Approximate values from a learned model for known or invented materials (not calculations).

Calculations on Y2La3Na2O7F3 (P4/nmm, tetragonal) (300 K) with ML-DFT-r2SCAN yield a median phonon group velocity (heat-carrying modes) of 2.64 km s⁻¹.

Calculations on SnBa15O17 (Pmm2, orthorhombic) (300 K) with ML-r2SCAN+rVV10 yield a median phonon group velocity (heat-carrying modes) of 2.06 km s⁻¹.

With ML-DFT-r2SCAN, we obtain for Lu4YDyO10 (P1, triclinic) (300 K) a median phonon group velocity (heat-carrying modes) of 2.76 km s⁻¹.

Calculations on Sr3Te2O9 (Pc, monoclinic) (300 K) with ML-DFT-r2SCAN yield a median phonon group velocity (heat-carrying modes) of 2.13 km s⁻¹.